Approximate values: calculated results with some random noise added.

If you need the segregation energy (from the interior of GaN) for substitutional C on the N site at the In0.25Ga0.75N/GaN(0001) interface (2.85 x 10^14 cm^-2), approximate HSE06 gives -0.15 eV.
The short answer is that the approximate r2SCAN segregation energy at the deepest site for the In impurity in Mo at T = 750 K is -1.43 eV.
We report the approximate r2SCAN+rVV10 with HSE06 band edges valence offset (film less substrate) for P-3m1 CaMg2As2(10-11) on I-42d CdSiAs2(110) as 0.05 eV.
In the case of a-Al2O3 with a crystalline W3ZrN4 overlayer, interfacial oxygen 7 nm⁻² (remark: a learned potential made the glass), the unrelaxed work of separation from approximate r2SCAN is about 3.8 J/m².
If approximate HSE06 is used for the yttrium-silicon pair (Y_{Hf}–Si_{Hf}) in o-HfO2 (Pca2_1), the resulting binding energy (positive if they attract) (Si_Hf(+1) + Y_Hf(-1) → Si_Hf–Y_Hf(0)) is 0.29 eV.
In approximate r2SCAN+rVV10 with HSE06 band edges, the electron barrier from the lower sheet into the upper associated with a PtTeS/WTeSe heterobilayer (remark: unreliable, as it has next to no gap) is -1.1 eV.
For the nitrogen-fluorine pair (N_{O}–F_{O}) in rutile SnO2 (P4_2/mnm) (remark: F_O–N_O(+5) may not be converged; the host may rearrange around F_O–N_O(+5)), the metastable transition level above valence band (+5/+4) expected from approximate r2SCAN is 0.2 eV.
The segregation energy (from the interior of Si) for Bi substituting for Si at the interface between GaP and the Si(001) substrate (0.84 x 10^14 cm^-2), according to approximate r2SCAN, is 0.08 eV.
With exchange and correlation described by approximate HSE06, the binding energy (positive if they attract) (Fermi level at mid-gap) for the scandium-fluorine pair (Sc_{Hf}–F_{O}) in monoclinic HfO2 is 0.58 eV.
The approximate HSE06+SOC number for the segregation energy from the bulk of S for Ge in plane 5 (site 3, with 1 Ge and 3 Si as neighbours) at a contact of amorphous Ti0.33(Si,Ge)0.67 on Si0.5Ge0.5, sample 4 is -0.6 eV.
In the approximate HSE06 description of the titanium-boron pair (Ti_{Mg}–B_{Mg}) in rock-salt MgO (remark: B_Mg–Ti_Mg can rearrange into a lower defect), the transition level above valence band (+2/+1) is about 4.85 eV.
